Estimated by a model fitted to DFT

We ran ML-estimated r2SCAN+rVV10 on Pm-3m PrCd(110) on Pm-3m ZrIr3(111) and found that its ideal work of separation is 3.37 J/m². We ran ML-estimated r2SCAN+rVV10 on Ir(001) on Sc-ended ScB2(11−21) (aluminium diboride structure) (remark: this method has passed no lab check, and failed one on pairs that react) and found that its ideal work of separation is 4.19 J/m². We ran ML-estimated r2SCAN+rVV10 on La(111) on MoO3(100) (molybdite structure) (remark: this method failed a lab check: a work of adhesion's change between two substrates) and found that its ideal work of separation is 4.78 J/m². We ran ML-estimated r2SCAN+rVV10 on P63/mmc beryllium (10-10) on top of P63/mmc zinc (0001) and found that its ideal work of separation is 2.02 J/m². We ran ML-estimated r2SCAN+rVV10 on F-43m NiMnSb (100) on top of Fm-3m titanium carbide (100) and found that its ideal work of separation is 2.96 J/m². We ran ML-estimated r2SCAN+rVV10 on R-3m yttrium oxyfluoride (0001) on top of R-3m Bi2Te2Se (0001) and found that its ideal work of separation is 0.24 J/m². We ran ML-estimated r2SCAN+rVV10 on F-43m indium antimonide (110) on top of Fm-3m potassium bromide (110) and found that its ideal work of separation is 0.44 J/m². We ran ML-estimated r2SCAN+rVV10 on I4/mcm CuAl2(101) on Pnma Sn2S3(001) (remark: this method failed a lab check: work of separation) and found that its ideal work of separation is 0.91 J/m². We ran ML-estimated r2SCAN+rVV10 on Pm-3m HoTl (110) on top of I4/mmm zirconium trialuminide (001) and found that its ideal work of separation is 2.2 J/m². We ran ML-estimated r2SCAN+rVV10 on Cmcm YSi(001) on Cmcm Pd3S(001) and found that its ideal work of separation is 3.44 J/m². We ran ML-estimated r2SCAN+rVV10 on P63/mmc strontium (0001) on top of Pm-3m PdCu3 (100) and found that its ideal work of separation is 2.33 J/m². We ran ML-estimated r2SCAN+rVV10 on Fm-3m silver (111) on top of P63/mmc BaAgP (0001) (remark: this method failed a lab check: work of separation) and found that its ideal work of separation is 0.72 J/m². When P6/mmm scandium diboride (0001) on top of Fd-3m LaRu2 (100) is calculated with ML-estimated r2SCAN+rVV10, the ideal work of separation is 5.09 J/m². We ran ML-estimated r2SCAN+rVV10 on Pnnm Ti2Se(010) on Fm-3m Au(111) and found that its ideal work of separation is 2.61 J/m². We ran ML-estimated r2SCAN+rVV10 on Fm-3m Li2Se(111) on I41/amd CaCrO4(100) and found that its ideal work of separation is 0.5 J/m². We ran ML-estimated r2SCAN+rVV10 on Pm-3m NbIr3 (110) on top of I4/mmm indium (001) and found that its ideal work of separation is 3.68 J/m². We ran ML-estimated r2SCAN+rVV10 on Pm-3m NbIr3 (111) on top of Pm-3m TaIr3 (110) and found that its ideal work of separation is 5.08 J/m². When P63/mmc beryllium (10-10) on top of Pm-3m LaZn (100) is calculated with ML-estimated r2SCAN+rVV10, the ideal work of separation is 2.86 J/m². When Cmcm Ca3VN3 (010) on top of R-3c indium fluoride (0001) is calculated with ML-estimated r2SCAN+rVV10, the ideal work of separation is 2.01 J/m². When Fm-3m strontium selenide (100) on top of I41/amd gadolinium vanadate (110) is calculated with ML-estimated r2SCAN+rVV10, the ideal work of separation is 0.59 J/m². We ran ML-estimated r2SCAN+rVV10 on Fm-3m nickel (111) on top of Pm-3m BaNbO3 (100) and found that its ideal work of separation is 2.48 J/m². When Fdd2 gold(III) oxide (100) on top of Fm-3m potassium oxide (111) is calculated with ML-estimated r2SCAN+rVV10, the ideal work of separation is 1.58 J/m². We ran ML-estimated r2SCAN+rVV10 on P3121 germanium dioxide (01-11) on top of P63mc cadmium selenide (11-20) and found that its ideal work of separation is 0.77 J/m². When Pm-3m YPt3 (110) on top of P6/mmm ytterbium disilicide (11-20) is calculated with ML-estimated r2SCAN+rVV10, the ideal work of separation is 3.79 J/m².